# Predictions of a model fitted to DFT for known or invented materials (not calculations)

Calculations on Al2 Li2 O7 Se1 (space group Pban, No. 50) with ML-r²SCAN yield a characteristic Debye temperature Θ of 790 K.
Calculations on Br1 O3 Sr1 V1 (space group Pnma, No. 62) with ML-r²SCAN yield a characteristic Debye temperature Θ of 318 K.
With ML-r2SCAN+rVV10, we obtain for As1 Bi1 Cu4 P1 (space group Cmcm, No. 63) a characteristic Debye temperature Θ of 246 K.
Calculations on C1 Fe2 N1 (space group P-42m, No. 111) with ML-r²SCAN yield a characteristic Debye temperature Θ of 547 K.
Calculations on Ca5Hf2N6 (space group C2/m) with ML-r²SCAN yield a characteristic Debye temperature Θ of 400 K.
Calculations on Fe1 O7 Pt3 (space group R-3, No. 148) with ML-r2SCAN+U+rVV10 yield a characteristic Debye temperature Θ of 341 K.
With ML-r²SCAN, we obtain for Cd10 P18 Sn1 (space group R-3m, No. 166) a characteristic Debye temperature Θ of 306 K.
With ML-r²SCAN, we obtain for Co1 Ru1 Sc4 (space group P4/mmm, No. 123) a characteristic Debye temperature Θ of 379 K.
With ML-r²SCAN, we obtain for Ir1 Mn1 S12 Ti1 V7 (space group Amm2, No. 38) a characteristic Debye temperature Θ of 454 K.
Calculations on Ir2 Lu3 Pd21 Tc1 (space group Immm, No. 71) with ML-r²SCAN yield a characteristic Debye temperature Θ of 300 K.
With ML-r²SCAN, we obtain for Ca2 Pt1 Zr3 (space group Fmmm, No. 69) a characteristic Debye temperature Θ of 249 K.
Calculations on Ga6 Ge3 Pr2 (space group P-62m, No. 189) with ML-r²SCAN yield a characteristic Debye temperature Θ of 257 K.
With ML-r²SCAN, we obtain for Al1 C2 Mn4 Sn1 (space group P4/mmm, No. 123) a characteristic Debye temperature Θ of 500 K.
With ML-r2SCAN+rVV10, we obtain for Cu2 La18 P5 Se12 Te9 (space group C2/m, No. 12) a characteristic Debye temperature Θ of 232 K.
Calculations on weberite Na$_2$NiGaF$_7$ with ML-r2SCAN+U yield a characteristic Debye temperature Θ of 456 K.
With ML-r²SCAN, we obtain for TiTa2Pt (space group P42/mmc) a characteristic Debye temperature Θ of 364 K.